Estimates for ideal, clean interfaces

[estimated r2SCAN+rVV10] orthorhombic ScGe2(010) on a cubic Laves phase PrPt2(110) substrate: work of separation = 3.17 J/m²
[estimated r2SCAN+rVV10] tetragonal SrNb4O6(001) on a tetragonal Pb2ZrTiO6(110) [perovskite (100)] substrate (remark: this method failed a lab check: work of separation): work of separation = 2.96 J/m²
[estimated r2SCAN+rVV10] P63/mmc ScTe(10-11) on Pm-3m RuAl(100): work of separation = 4.5 J/m²
[estimated r2SCAN+rVV10] hcp Er(0001) on a tetragonal HfO2(101) substrate (remark: this method failed a lab check: work of separation): work of separation = 2.3 J/m²
[estimated r2SCAN+rVV10] rhombohedral RbTmS2(10-14) on a cubic InAs(110) substrate: work of separation = 0.5 J/m²
[estimated r2SCAN+rVV10] interface between Ga(010) and LiTaO3(10−10) (lithium niobate type) (remark: this method failed a lab check: a work of adhesion's change between two substrates): work of separation = 0.74 J/m²
[estimated r2SCAN+rVV10] I4/mcm Zr2Si(001) on I4/mcm Ir3Si(101): work of separation = 5.27 J/m²
[estimated r2SCAN+rVV10] fcc Au(111) on a cubic Ar(100) substrate (remark: this method failed a lab check: work of separation): work of separation = 0.23 J/m²
[estimated r2SCAN+rVV10] rhombohedral B(11-20) on a cubic Ca3SnO(100) substrate: work of separation = 1.25 J/m²
[estimated r2SCAN+rVV10] hexagonal Ti(10-11) on a B2 YAg(110) substrate: work of separation = 2.79 J/m²
[estimated r2SCAN+rVV10] cubic NiMnSb(100) on a rhombohedral Ba2BiSbO6(01-12) substrate (remark: this method failed a lab check: work of separation): work of separation = 1.53 J/m²
[estimated r2SCAN+rVV10] W(110) on MgWO4(−111) (wolframite structure) (remark: this method failed a lab check: a work of adhesion's change between two substrates): work of separation = 1.86 J/m²
[estimated r2SCAN+rVV10] interface between Ca(111) and TaB(101) (CrB type) (remark: this method has passed no lab check, and failed one on pairs that react): work of separation = 2.3 J/m²
[estimated r2SCAN+rVV10] cubic Sc3InN(110) on a tetragonal Ta5Si3(110) substrate: work of separation = 2.57 J/m²
[estimated r2SCAN+rVV10] fcc Au(111) on a tetragonal ZnP2(001) substrate (remark: this method failed a lab check: work of separation): work of separation = 1.25 J/m²
[estimated r2SCAN+rVV10] cubic TiN(100) on a cubic RhSi(100) substrate: work of separation = 1.7 J/m²
[estimated r2SCAN+rVV10] Sr(001) on NbB(111) (CrB structure) (remark: this method has passed no lab check, and failed one on pairs that react): work of separation = 1.75 J/m²
[estimated r2SCAN+rVV10] interface between Pb(111) and B-ended ReB2(0001) (rhenium diboride type) (remark: this method has passed no lab check, and failed one on pairs that react): work of separation = 1.01 J/m²
[estimated r2SCAN+rVV10] Zn(0001) on GeO2(0001) (quartz structure) (remark: this method failed a lab check: a work of adhesion's change between two substrates): work of separation = 0.3 J/m²
[estimated r2SCAN+rVV10] orthorhombic Ru2Si(100) on an orthorhombic BaBr2(001) substrate (remark: this method failed a lab check: work of separation): work of separation = 0.91 J/m²
[estimated r2SCAN+rVV10] P4/nmm Ta2Se(001) on Fm-3m ScAs(100): work of separation = 0.43 J/m²
[estimated r2SCAN+rVV10] interface between La(001) and TaSi2(10−11) (C40 type) (remark: this method has passed no lab check, and failed one on pairs that react): work of separation = 2.65 J/m²
[estimated r2SCAN+rVV10] Fm-3m Cs2SnCl6(110) on I-42m Cu2ZnGeS4(110): work of separation = 0.24 J/m²
[estimated r2SCAN+rVV10] orthorhombic Ir2Si(001) on an orthorhombic InGaN2(100) [wurtzite (11-20)] substrate (remark: this method failed a lab check: work of separation): work of separation = 2.49 J/m²
[estimated r2SCAN+rVV10] CoAl(110) on N-ended MoN(11−20) (δ-MoN structure) (remark: this method has passed no lab check, and failed one on pairs that react): work of separation = 2.21 J/m²
[estimated r2SCAN+rVV10] cubic YIr2(100) on a hexagonal Re(10-10) substrate: work of separation = 4.31 J/m²
[estimated r2SCAN+rVV10] interface between Cr(110) and Sn-ended Ti2SnC(0001) (211 MAX type) (remark: this method has passed no lab check, and failed one on pairs that react): work of separation = 3.1 J/m²
[estimated r2SCAN+rVV10] orthorhombic LaScO3(001) on a cubic MgAl2O4(110) substrate: work of separation = 2.65 J/m²
[estimated r2SCAN+rVV10] rhombohedral LaCuO3(01-12) on a tetragonal CoPt(100) substrate: work of separation = 3.95 J/m²
[estimated r2SCAN+rVV10] I4/mmm NbPd3(112) on R-3c AlF3(0001) (remark: this method failed a lab check: work of separation): work of separation = 1.08 J/m²
[estimated r2SCAN+rVV10] tetragonal Sn(100) on a monoclinic Ag2SiS3(10-1) substrate (remark: this method failed a lab check: work of separation): work of separation = 0.53 J/m²
[estimated r2SCAN+rVV10] L10 MnPt(110) on a hexagonal MoSe2(0001) substrate (remark: this method failed a lab check: work of separation): work of separation = 0.97 J/m²